Machine-learning estimates, not calculations

A defect pair of a potassium interstitial and a potassium interstitial in alpha-quartz SiO2 was studied in surrogate hybrid DFT (HSE06), where its binding energy (positive if they attract) (Fermi level at the valence band's top) equals -0.95 eV.
Within ML-hybrid DFT (HSE06), a defect pair of tantalum at the gallium position and a manganese interstitial in monoclinic Ga2O3 is found to have a binding energy (positive if they attract) (Ta_Ga(+2) + Mn_i(+3) → Ta_Ga–Mn_i(+5)) of -1.88 eV.
Within ML-predicted hybrid DFT (HSE06), a defect pair of chlorine at the oxygen position and an iron interstitial in baddeleyite (ZrO2) is found to have a binding energy (positive if they attract) (Cl_O(0) + Fe_i(0) → Cl_O–Fe_i(0)) of 0.45 eV.
Within estimated hybrid DFT (HSE06), a defect pair of hafnium at the gallium position and nitrogen at the phosphorus position in GaP is found to have a binding energy (positive if they attract) (between neutral defects) of 0.41 eV.